Output of a DFT surrogate for materials that may not exist (not first-principles results).

formula; symmetry; system; method; remark; result
BaAl3Ge; I4mm; -; ML-r²SCAN; -; formation energy -0.3 eV atom⁻¹
NiAl (110) coating on Hf-terminated SrHfO3 (010) (orthorhombic perovskite structure); -; -; ML-r2SCAN+rVV10; this method failed a lab check; work of interfacial separation per unit area 1.3 J m⁻²
HgSb2; Pna2_1; (110) slab; ML-r²SCAN; -; VBM depth below vacuum 4.6 eV
NiSbO4; Imma; (001) surface, from the bulk band edges; ML-HSE; -; VBM depth below vacuum 8.6 eV
Lu2Mo3O12; Pbcn; (100) surface; ML-r²SCAN; -; VBM depth below vacuum 8.3 eV
Ba2Ce3O8; C2/m; (100) slab, from the bulk band edges; ML-r2SCAN+U; -; VBM depth below vacuum 3.4 eV
BL SrAl2Te4; -; -; ML-r2SCAN+rVV10; this method failed a lab check; separation work 0.25 J m⁻²
Sr2AlRhO6; Cm; -; ML-GGA-PBEsol; -; estimated band gap 0.0 eV
Pb0.5Ca0.5HfO3/Ag0.5Na0.5TaO3 heterojunction (substrate: SrSnO3(001)); -; -; an ML model of a dielectric-dependent hybrid+SOC; this method failed a lab check; valence band offset E_v(Ca0.5Pb0.5HfO3) − E_v(Na0.5Ag0.5TaO3) 0.6 eV
α-V3S (110)/tetragonal AgGaSe2 (101); -; -; ML-r2SCAN+rVV10; this method failed a lab check; interface separation energy 1.7 J m⁻²
La10Mg4Sn5O30; P-1; -; ML-r²SCAN; -; total (electronic + ionic) dielectric constant 24
YbHo7ScAl7Fe8; I4mm; -; ML-r²SCAN; -; free-carrier plasma frequency 1.7 eV
(HfO2)0.78(Nb2O5)0.22 glass; -; -; ML-r2SCAN+rVV10; a learned potential made the glass; Young's modulus 120 GPa
MgHfCoPt; C2/c; -; ML-r²SCAN; without LO-TO splitting; highest-frequency Γ mode without LO–TO splitting 270 cm^-1
ZrTi2; P6/mmm; (11-21) slab; ML-DFT-LDA; -; surface formation energy 2.2 J m⁻²
Mg2ZrO4; P4122; Zr vacancy; ML-r2SCAN with HSE06 band edges; further charges may be stable; transition level ε(+/0) measured from the VBM 1.4 eV
AlP0.9375As0.0625/In0.8125Al0.1875As0.875P0.125 heterojunction (substrate: GaP(110)); -; -; ML-HSE06+SOC; this method failed a lab check; conduction band offset E_c(In0.8125Al0.1875As0.875P0.125) − E_c(AlAs0.0625P0.9375) -0.3 eV
K3BaTi2Sb3O12; P2_1; -; ML-HSE; -; estimated band gap 3.0 eV
La4S2H3; P-3m1; (0001) surface; ML-r2SCAN+rVV10; -; surface formation energy 0.9 J m⁻²
Ni6CoSi; C2/m; (110) surface; ML-r²SCAN; -; N adsorption energy (r2SCAN) -0.5 eV
tetragonal HfSiS (001) on a rhombohedral Bi2Te2S (0001) substrate; -; -; ML-r2SCAN+rVV10 with HSE06 band edges; this method failed a lab check; n-type Schottky barrier height -0.4 eV
Tc(SO4)2; C2/c; -; ML-HSE; -; total (electronic + ionic) dielectric constant 5.6
Zr6RuAl2; P-62m; -; ML-r²SCAN; -; formation energy -0.4 eV atom⁻¹
Ga0.71Ta0.21La0.08O1.265N0.297 glass; -; -; ML-r²SCAN; a learned potential made the glass; estimated electronic band gap taking tail states into account 3.0 eV